Surrogate-model predictions

Pbcn V2C(010) on P42/mnm MgH2(100)
functional: ML-r²SCAN+rVV10
remark: this method failed a lab check: work of separation
work of separation: 2.39 J/m²

LaRh(010) on VNi₃(101)
functional: ML-r²SCAN+rVV10
work of separation: 3.06 J/m²